Machine-learning estimates, not calculations

- hexagonal Zn (0001) on top of hexagonal Be (101̄0): estimated r2SCAN+rVV10 separation work 2.01 J m⁻²